Estimates for ideal, clean interfaces

estimated r2SCAN+rVV10 gives the Cu(001)–WB(112) interface (remark: this method has passed no lab check, and failed one on pairs that react) a work of interfacial separation per unit area of 3.65 J m⁻².

estimated r2SCAN+rVV10 gives Fm-3m Au(111) on Pmmn Ag3Sn(100) an interface separation energy of 2.32 J m⁻².

estimated r2SCAN+rVV10 predicts that the PtIn2(111) [Fm-3m]/SrF2(110) [Fm-3m] interface (remark: this method failed a lab check: work of separation) has an interface separation energy of 0.61 J m⁻².

estimated r2SCAN+rVV10 gives the Mo(110)–4H-structured SiC(10−10) interface (remark: this method failed its lab check) a work of interfacial separation per unit area of 3.85 J m⁻².

estimated r2SCAN+rVV10 gives the TlAgTe(100) [Pnma]/ZnPtF6(01-12) [R-3] interface an interface separation energy of 0.6 J m⁻².

estimated r2SCAN+rVV10 gives the HfO2(111) [Fm-3m]/ThSiO4(100) [I4_1/amd] interface an interface separation energy of 1.89 J m⁻².

estimated r2SCAN+rVV10 gives the YSi2(10-11) [P6/mmm]/LiNbO2(0001) [P6_3/mmc] interface (remark: this method failed a lab check: work of separation) an interface separation energy of 0.61 J m⁻².

estimated r2SCAN+rVV10 gives the MoC(10-10) [P-6m2]/Y3Ge5(010) [Fdd2] interface an interface separation energy of 2.72 J m⁻².

estimated r2SCAN+rVV10 predicts that the Rh(001)–YF3(111) interface (remark: this method failed a lab check: a work of adhesion's change between two substrates) has a work of interfacial separation per unit area of 0.74 J m⁻².

estimated r2SCAN+rVV10 predicts that the V3Si(110) [Pm-3n]/Y2C(0001) [R-3m] interface has an interface separation energy of 2.7 J m⁻².

estimated r2SCAN+rVV10 predicts that the Mg(10-10) [P6_3/mmc]/CuAu3(110) [Pm-3m] interface has an interface separation energy of 2.78 J m⁻².

estimated r2SCAN+rVV10 gives Pmc21 ScAlN2(110) [wurtzite (10-10)] on P4/nmm SrHCl(001) an interface separation energy of 0.45 J m⁻².

estimated r2SCAN+rVV10 gives the AuSn(10-11) [P6_3/mmc]/YSi2(11-20) [P6/mmm] interface an interface separation energy of 1.6 J m⁻².

estimated r2SCAN+rVV10 predicts that the BiInO3(100) [Pna2_1]/SrTiO3(100) [Pm-3m] interface has an interface separation energy of 1.32 J m⁻².

estimated r2SCAN+rVV10 gives Fm-3m LuS(100) on Im-3m Nb(100) an interface separation energy of 2.19 J m⁻².

estimated r2SCAN+rVV10 predicts that the BaMoO3(100) [Pm-3m]/K2SiF6(111) [Fm-3m] interface (remark: this method failed a lab check: work of separation) has an interface separation energy of 0.59 J m⁻².